ML-r2SCAN+rVV10 shifted to the HSE06 gap predicts that Y₂Ti₄O₁₀(O₂) [P1̄] has a predicted absorption onset energy minus bandgap of 0.115 eV.